ordered CaSe$_{0.2}$S$_{0.8}$ [No. 12], F-for-S substitution, in the growth that favours it most; ML-r²SCAN with HSE06 band edges (remark: further charges may be stable); energy of formation for net charge 0 with the electron chemical potential at the VBM 1.2 eV